compound, symmetry, case, theory, result
BaLaEr3SnS9, "P2_1/m, monoclinic", -, ML-r²SCAN+rVV10, incompressibility 65 GPa
Sm2OSF2, "P6_3/m, hexagonal", -, ML-r2SCAN meta-GGA, static dielectric constant ε_0 13.3
tetragonal trirutile Ta2CrO6, -, -, ML-r²SCAN+U, hole effective mass 3.00 m_e
PaMo6S8, "Fmm2, orthorhombic", -, ML-r²SCANh, heat of formation -1.01 eV atom⁻¹
Li2AgRhF6, "Imm2, orthorhombic", -, ML-r2SCAN meta-GGA, hole effective mass 8.8 m_e
Na2HgS2, "Pbca, orthorhombic", -, ML-HSEsol, static dielectric constant ε_0 7.3
AgNb(AsO4)2, P-3m1, at 300 K, ML-r2SCAN meta-GGA, lattice thermal conductivity κ_pure of isotopically pure material 1.23 W/mK
film of Nb3In on InGaAs2 (001), -, -, ML-r2SCAN meta-GGA, interfacial energy per unit area (γ_int) 0.31 J m⁻²